Machine-learning estimates (not simulated directly):

1. K4SeS [P4/mmm]: ML-rev-vdW-DF2 magnetic moment 0.000 μB/atom
2. Ag4 Ba2 Ir1 Rh3 [P-4m2, No. 115]: ML-DFT (r2SCAN) daylight through a 10 nm film 28.8 %